Surrogate-model predictions

Compound  Method  Remark  Work of separation [J/m2]
Pm-3m NbO(110) on Pm-3m FeRh(110)  estimated r2SCAN+rVV10  -  2.17
P6_3/mmc Cr2AlC(10-10)/Pmmn Cu3Sn(001) stack  estimated r2SCAN+rVV10  -  1.84
P6_3/mmc Cd(0001)/Pnma LaCrO3(110) stack  estimated r2SCAN+rVV10  this method failed a lab check: work of separation  0.76
P6_3/mmc Tb(10-10)/Im-3m W(110) stack  estimated r2SCAN+rVV10  -  3.59
P2_1/c Co2Al9(101)/P6_3/mmc Mg(10-10) stack  estimated r2SCAN+rVV10  -  2.1
R-3 CaSnO3(10-14)/P2_1/c LaTaO4(100) stack  estimated r2SCAN+rVV10  -  1.57
Fm-3m Pd(111) on C2/c Cu6Sn5(100)  estimated r2SCAN+rVV10  -  3.21
Pm-3m TiRu(100)/P4_2/mmc PtS(101) stack  estimated r2SCAN+rVV10  this method failed a lab check: work of separation  3.82
Pt3Sn(111) on W-terminated tungsten carbide-structured WC(0001)  estimated r2SCAN+rVV10  this method has passed no lab check, and failed one on pairs that react  4.8
P63/mmc Ho(0001) on P63/mmc Tm(10-10)  estimated r2SCAN+rVV10  -  2.34
P6/mmm Li3N(10-10)/Pmc2_1 AlGaN2(100) [wurtzite (11-20)] stack  estimated r2SCAN+rVV10  -  3.1
Pm-3m NiAl(110) on Fdd2 Ag2O3(110)  estimated r2SCAN+rVV10  this method failed a lab check: work of separation  5.94
P42/mnm RuO2(100) on R-3c LaAlO3(11-20)  estimated r2SCAN+rVV10  this method failed a lab check: work of separation  2.57
C2/m TaSb2(10-1)/C2/c LiTa3O8(010) stack  estimated r2SCAN+rVV10  this method failed a lab check: work of separation  0.48
I4/m Ti5Se4(100)/I4/mmm NbGa3(101) stack  estimated r2SCAN+rVV10  -  1.38
R-3m PtCoO2(0001)/Pm-3m YbHg(110) stack  estimated r2SCAN+rVV10  -  4.36
P4/nmm PbClF(001)/P4/nmm LaSF(101) stack  estimated r2SCAN+rVV10  -  0.72
Fm-3m Co2FeAl(100)/I-43m Ca4Al6O13(100) stack  estimated r2SCAN+rVV10  this method failed a lab check: work of separation  1.19
CuPd(110) on Al-ended V2AlC(0001) (211 MAX structure)  estimated r2SCAN+rVV10  this method has passed no lab check, and failed one on pairs that react  4.15
Pm-3m Pd3Sn(110)/Fm-3m CaO(100) stack  estimated r2SCAN+rVV10  this method failed a lab check: work of separation  1.2
R-3c Ti2O3(0001)/P-62m TaN(10-10) stack  estimated r2SCAN+rVV10  -  3.46
P3_121 IrGe4(0001)/Fm-3m CoSi2(111) stack  estimated r2SCAN+rVV10  -  2.78
P6_3/mmc WSe2(0001)/P6_3/mmc LaSeF(10-12) stack  estimated r2SCAN+rVV10  -  0.39
P4_2/mnm MoO2(100)/P-31m Li2ZrF6(10-10) stack  estimated r2SCAN+rVV10  this method failed a lab check: work of separation  0.38